Estimates, from a fitted model

# ML-estimated elastic constant C33 [gigapascals]; ML-estimated atomic volume [Å³/atom]; ML-estimated formation energy [eV/atom]
PrB2Mo5 329 14.77 -0.22
Mn4Sm8Ca5O21 226 13.61 -3.3
Nb6Li 209 17.56 0.03
Ga2Ba3F12 115 14.66 -3.7
VLiS3 57 18.38 -1.0